formula & space group & functional & static dielectric constant ε0 \\
\hline
Ba(VO)2(SbO4)2 & Fdd2 & ML-r2SCAN+U and HSE06 & 14.3 \\
SnTc2Br6 & P3 & ML-DFT (r2SCAN) & 11.4 \\
NaC10NF14 & P-1 & ML-r2SCAN and r2SCAN+rVV10 & 3.62 \\
BaAg2F6 & P-1 & ML-r2SCAN+rVV10 and HSE06 & 7.8 \\
Mn2NbSbO7 & Pc & ML-r2SCAN and HSE06 & 27.3 \\
H8PbSN2O5 & Pna21 & ML-DFT (r2SCAN) & 10.6 \\
MnMo4S8 & F-43m & ML-r2SCAN and HSE06 & 11.2 \\
NiWS4 & R-3 & ML-r2SCAN+U, with HSE06's ε∞ & 11.8 \\
UO2(OH)2 & Pbca & ML-DFT-PBEsol & 9.2 \\
ZnGeTeS6 & P312 & ML-DFT (r2SCAN) & 22.3 \\
Bi2CaGeO6 & R-3 & ML-DFT (r2SCAN) & 40.5 \\
sodium bichromate & P-1 & ML-DFT (r2SCAN) & 7.2 \\
ScHfPS2 & P3m1 & ML-DFT (r2SCAN) & 28.6 \\
Sr3Ta2O8 & C2/c & ML-DFT (r2SCAN) & 11.3 \\
Y11WF36 & P1 & ML-DFT (r2SCAN) & 10.1 \\
HgMgSi2P4 & I-4 & ML-DFT (r2SCAN) & 12.6 \\
MgPbTeO6 & P-31c & ML-DFT (r2SCAN) & 12.2 \\
K3TaGeTe4S3 & Pnma & ML-r2SCAN and r2SCAN+rVV10 & 9.1 \\
PbPdF4 & I4/mcm & ML-DFT (r2SCAN) & 13.4 \\
ZnAlIO6 & P-31c & ML-r2SCAN and PBEsol+U & 12.1 \\
CuNb2O6 & C2 & ML-DFT (r2SCAN) & 30.0 \\
Sr8CaScSb7 & Cc & ML-r2SCAN and r2SCAN+rVV10 & 16.7 \\
Y3MnGaTe7 & P63 & ML-r2SCAN and HSE06 & 18.1 \\
LuInS3 & I41/amd & ML-hybrid DFT (HSE06) & 11.1 \\
ordered Cd0.2Mg0.8Te & I-4m2 & ML-DFT (r2SCAN) & 7.9 \\
Ce4ClO4F3 & Fmmm & ML-PBEsol+U & 18.9 \\
C2O2Cl2 & Pbca & ML-DFT (r2SCAN) & 3.99 \\
Ti2N2S & P21/m & ML-DFT (r2SCAN) & 49.9 \\
Cs3Y3BAsO10 & P1 & ML-r2SCAN, with HSE06's ε∞ & 10.4 \\
BaBiVO5 & P-1 & ML-DFT (r2SCAN) & 13.8 \\
SmAlMo2O6 & P-1 & ML-r2SCAN+U and HSE06 & 14.0 \\
PdTa(SbO4)3 & P1 & ML-DFT (r2SCAN) & 16.4 \\